Surrogate-model predictions

| Compound | Method | Remark | Work of separation [J/m²] |
|---|---|---|---|
| P63/mmc La(0001) on P63/mmc WSe2(0001) | ML-estimated r²SCAN+rVV10 | this method failed a lab check: work of separation | 1.1 |
| trigonal Sm2O2S(01-11) covered by monoclinic AlNbO4(20-1) | ML-estimated r²SCAN+rVV10 | - | 1.11 |
| hexagonal Ru(10-10) covered by hexagonal ZrNi3(10-11) | ML-estimated r²SCAN+rVV10 | - | 4.99 |
| cubic YPtSb(110) covered by hexagonal TaB2(10-11) | ML-estimated r²SCAN+rVV10 | this method failed a lab check: work of separation | 1.94 |